Ba1 H2 O14 P4 Si1(100) surface (P$\bar{1}$, #2) by ML-r2SCAN meta-GGA => surface energy 0.4 J/m^2
ordered Ga$_{0.25}$Al$_{0.75}$As(210) surface (Pmn2$_1$, #31) by ML-r2SCAN+rVV10 => surface energy 0.9 J/m^2